Estimates from a network trained on simulations for possibly hypothetical materials (not first-principles results).

With ML-HSE06 with spin-orbit coupling, we obtain for V5S4 (#87) an estimated band gap E_g of 0.3 eV.
With ML-GW (G0W0 from HSE06), we obtain for Rb2LaGaS4 (#121) an estimated band gap E_g of 4.5 eV.
Calculations on Zn3Ba2O5(OH)4 (#157) with ML-HSE06 hybrid DFT yield an estimated band gap E_g of 3.8 eV.
With ML-DD-r²SCANH with spin-orbit coupling, we obtain for Ag2Si4O9 (#176) an estimated band gap E_g of 5.8 eV.
Calculations on potassium nitrite (#14) with ML-HSE06 hybrid DFT yield an estimated band gap E_g of 4.4 eV.
With ML-HSE06 hybrid DFT, we obtain for Ag2CdSnTe3Se (#8) an estimated band gap E_g of 0.6 eV.
With ML-HSE06 hybrid DFT, we obtain for Sn4WO11 (#12) an estimated band gap E_g of 3.2 eV.
Calculations on NaBa7Bi3Te3 (#146) with ML-HSE06 hybrid DFT yield an estimated band gap E_g of 1.6 eV.
With ML-HSE06 hybrid DFT, we obtain for Cs3K3CaBr8 (#166) an estimated band gap E_g of 5.5 eV.
With ML-HSE06 hybrid DFT, we obtain for TlFe3O4Cl2 (#38) an estimated band gap E_g of 3.3 eV.
With ML-HSE06 hybrid DFT, we obtain for Pd3IrO5 (#65) an estimated band gap E_g of 0.1 eV.
Calculations on Pt4Ge3Sb2S3 (R3) with ML-HSE06 hybrid DFT yield an estimated band gap E_g of 0.6 eV.
Calculations on Mg3CoSO3F10 (#2) with ML-HSE06 hybrid DFT yield an estimated band gap E_g of 3.2 eV.
With ML-HSE06 hybrid DFT, we obtain for K3AtBr2 (#164) an estimated band gap E_g of 4.0 eV.
With ML-DD-r²SCANH with spin-orbit coupling, we obtain for K3Sc4Tl2Au31S24 (C2) an estimated band gap E_g of 2.2 eV.
With ML-HSE06 hybrid DFT, we obtain for Y5MgS6 (#12) an estimated band gap E_g of 0.0 eV.
With ML-HSE06 hybrid DFT, we obtain for K3Cu2Sn5SbP3 (#63) an estimated band gap E_g of 0.1 eV.
With ML-HSE06 with spin-orbit coupling, we obtain for K3Ag3As2 (#166) an estimated band gap E_g of 1.6 eV.
Calculations on SrCrN3 (#63) with ML-HSE06 hybrid DFT yield an estimated band gap E_g of 0.0 eV.
With ML-HSE06 hybrid DFT, we obtain for NaCd2InS4 (I-42m) an estimated band gap E_g of 2.5 eV.
With ML-HSE06 hybrid DFT, we obtain for Na4YNbO6 (#5) an estimated band gap E_g of 5.4 eV.
With ML-GW (G0W0 from r²SCAN), we obtain for SmInS3 (#26) (remark: 4f levels left out) an estimated band gap E_g of 2.5 eV.
Calculations on BeSbAs (#33) with ML-HSE06 hybrid DFT yield an estimated band gap E_g of 1.0 eV.
With ML-HSE06 hybrid DFT, we obtain for PrSi2P6 (#36) (remark: 4f levels left out) an estimated band gap E_g of 1.4 eV.